A fitted model's guesses for real and hypothetical materials (not simulated directly).

formula, symmetry, method, remark, result
melt-quenched amorphous TeNbTiOx (Te:Nb:Ti = 77:15:8), -, ML-r2SCAN+rVV10, a learned potential made the glass, mean coordination of the cations 4.42
hexagonal copper tungsten gold selenide (Cu6WAuSe8), P6_3mc, ML-DFT-r2SCAN, "probably metallic, and in good metals electrons carry most of the heat", glass limit of κ_lat 0.450 W m⁻¹ K⁻¹
HfTiV4O14, R-3, ML-r2SCAN+U, -, maximum atomic magnetic moment μ_max 0.74 μB
titanium phosphide deposited on c-BN (110), -, ML-r2SCAN with HSE06 band edges, this method failed a lab check, p-type Schottky barrier height 2.75 eV